Machine-learning estimates

| Crystal | Space group | System | Theory | Remark | Valence band maximum below the vacuum level [eV] |
|---|---|---|---|---|---|
| rhombohedral Sr3CuUS6 (11-20) | No. 167 | from the bulk band edges | ML-r2SCAN+rVV10 | - | 3.49 |
| alpha-Ag3VO4 (11-1) | - | from the bulk band edges | ML-HSE06 hybrid DFT | - | 6.15 |
| monoclinic Hg2CoTeO6 (001) | No. 14 | from the bulk band edges | ML-r2SCAN+U | - | 5.98 |
| Rb3Ho(PO4)2 | P21/m | (10-1) surface, from the bulk band edges | ML-HSE06 hybrid DFT | 4f levels left out | 5.87 |
| orthorhombic CoAsO4 (112) | No. 63 | from the bulk band edges | ML-r2SCAN meta-GGA | - | 8.01 |
| BaGa2As2O7 | R32 | (11-23) surface, from the bulk band edges | ML-r2SCAN meta-GGA | - | 6.14 |
| Be4AlAsSe4 | I-4 | (301) surface, from the bulk band edges | ML-HSE06 hybrid DFT | - | 6.17 |
| rhombohedral TlV(SO4)2 (01-15) | No. 148 | from the bulk band edges | ML-HSE06 hybrid DFT | - | 7.72 |
| orthorhombic Bi2NiO5 (001) | No. 19 | from the bulk band edges | ML-r2SCAN meta-GGA | - | 5.44 |
| hexagonal Ba2SnO3 (21-30) | No. 193 | from the bulk band edges | ML-HSE06 hybrid DFT | - | 3.34 |
| orthorhombic Sc2NiRh2O7 (151) | No. 63 | from the bulk band edges | ML-r2SCAN+U | - | 4.95 |
| orthorhombic Ba3RhO4F (101) | No. 62 | from the bulk band edges | ML-r2SCAN meta-GGA | - | 2.61 |
| tetragonal NaBiCd2F8 (112) | No. 139 | from the bulk band edges | ML-r2SCAN meta-GGA | - | 7.93 |
| Fr3Sb2Br9 | Pbam | (010) surface, from the bulk band edges | ML-r2SCAN+rVV10 | - | 5.62 |
| monoclinic Na3LaU2Te6 (102) | No. 12 | from the bulk band edges | ML-r2SCAN+rVV10 | - | 3.80 |
| La2(SO4)3 | R-3 | (10-11) surface, from the bulk band edges | ML-r2SCAN+U | - | 7.91 |